Estimates, from a fitted model

Each compound, then its ML-estimated average atomic volume [Å³]
Sr₂Tl₂MoH₃Cl₃O₅ 17.4
Gd6Pt23 17.4
CClF₃ 16.9
NaBS₄Cl₄O₁₂ 17.4
NaScH2SO6 11.0
Sr₅La₃FO₉ [C222₁] 17.1
N8Sm7Ge10 17.0
NdSbCl6 28
SrTbCuS₃ 22
Nd₃Si₁₃Ru₄ 16.6
MgNaFeF₆ 12.5
YHgBi2Se4I3 32
Cs₂K₂PtC₄N₄O 23
O4SeBr4 23
Ca₃P₃ClO₁₀ [Pnma] 13.6
K₂Na₃Cd₈BP₈ 24
SFe₃C 10.8
MoCo₂Fe(PO₄)₃ [Imma] 11.7
H13Te2N3O8 9.9
Cs2KBi(ClBr2)2 38
Pd2W2C3 11.3
DyCo₁₂B₆ 10.0
Y₂Al₆Ge₃ 19.5
K₆Cd₅Cl₆ 30
Nd₃Se₃Ag₃SiO₅ 17.4
TbEu₃O₆ 15.4
NbSnTe2 27
ordered Ba₀.₆SrCa₀.₄Ge 34
MgH₁₀I₄N₂Br₄F₆ 18.1
ErCuTe₂FO₆ 14.4
MnCd₃ 19.5
LiH₅C₂Se₂O₃ 12.1